Output of a DFT surrogate for real and hypothetical materials (not first-principles results)

According to ML-DFT-r2SCAN, the (120) face of Pd7LaO4 (P-1) has a work function of 4.58 eV.
At the ML-DFT-HSE06 level, the (001) surface of Mn2Co3(P2O7)2 (P-1) (from the bulk band edges) shows an ionization potential of 7.31 eV.
According to ML-DFT-r2SCAN, Ti16PbB8BiTe6 (Amm2) has a bulk modulus of 118 GPa.
At the ML-r²SCAN with HSE06's shift level, amorphous Ge41S43Te16 (remark: a learned potential made the glass; this method failed a lab check) shows a predicted Tauc gap of 1.04 eV.
According to ML-DFT-r2SCAN, Li5PSe4F2 (Amm2) has an electron effective mass of 0.57 m_e.
According to ML-DFT-HSE06, the (110) face of TaGaBa2O6 (Fm-3m) (from the bulk band edges) has an ionization potential of 7.40 eV.
According to ML-r²SCAN+U, SnNi3O5 (P3) has a formation energy of -1.43 eV/atom.
At the ML-r²SCAN+rVV10 level, the Al(111)/W-terminated W2B(001) (CuAl2 structure) interface (remark: this method failed a lab check) shows a work of separation of 4.16 J/m².
According to ML-DFT-r2SCAN, NbAgO2F2 (Cmmm) has a predicted band gap of 1.76 eV.
At the ML-DD-RSH-CAM level, a P monovacancy (VP) in Ga4ZnP4S (R3m) (remark: further charges may be stable) shows a transition level above valence band (0/-1) of 1.40 eV.
According to ML-r²SCAN+rVV10, Sr2BaGe5As2S2 (I-4) has a hole mass of 0.55 m_e.
At the ML-r²SCAN+rVV10 level, (Ga2O3)0.55(CaO)0.45 glass (remark: a learned potential made the glass) shows a Young's modulus of 91 GPa.
According to ML-RPBE, the (100) face of Ru4Fe3O12 (Im-3) has an adsorption energy of OOH by RPBE of 3.34 eV.
At the ML-DFT-r2SCAN level, SbTeO4 (Cmcm) (remark: without LO-TO splitting) shows a highest zone-center phonon of 787 cm-1.
At the ML-DFT-r2SCAN level, Cr4MgHf (F-43m) shows a formation energy of 0.22 eV/atom.
According to ML-DFT-r2SCAN, Zr2Sc3Y (Cmcm) has a plasma frequency of 2.35 eV.
At the ML-DFT-r2SCAN level, Y2Ho2Si6RhAu (Fmmm) (remark: 4f levels left out) shows a predicted band gap of 0.00 eV.
According to an ML model of the study of adsorption in HSE06+D4 (starting from r²SCAN+rVV10's structures), the (11-21) face of BiCaNa (P-62m) has an adsorption energy of S by HSE06+D4 of -1.57 eV.
At the ML-DFT-r2SCAN level, Ta4Ba3O12 (I4/mmm) shows a formation energy of -3.23 eV/atom.
At the ML model of the study of adsorption in HSE06 (starting from r²SCAN's structures) level, the (100) face of PtFe2Ca (Cmcm) shows an adsorption energy of O by HSE06 of -1.76 eV.
According to ML-HSE06 + SOC, Mg0.125Cd0.25Zn0.625O/GaN on AlN(0001) (remark: this method failed a lab check) has a hole barrier from the first layer into the second of 0.13 eV.
At the ML-DFT-r2SCAN level, amorphous Zr34Si34Al24B8 oxide (remark: a learned potential made the glass) shows a static dielectric constant of 9.6.
According to ML-DFT-r2SCAN, the (102) face of ZnFe6V5 (Amm2) has a surface energy of 2.49 J/m2.
At the ML-DFT-r2SCAN level, MgNi2O3 (Cmcm) shows an electronic permittivity by r2SCAN of 4.73.